Predictions of a model fitted to DFT (not first-principles results).

Formula, Theory, Predicted second layer's gap [eV]
Ge₀.₆₂₅Si₀.₃₇₅/Zn₀.₅₆₂₅Cd₀.₄₃₇₅S₀.₆₈₇₅Se₀.₃₁₂₅ heterostructure on a (110) Ge substrate, ML-HSE06+SOC, 2.28